Machine-learning estimates for real and hypothetical materials

When Mg₄Pt [I4₁/a, No. 88] is calculated with ML-r2SCAN, the predicted energy gap is 0.00 eV.
When Pd₂Al₃ [P3̄m1, No. 164] is calculated with ML-r2SCAN+rVV10, the predicted energy gap is 0.00 eV.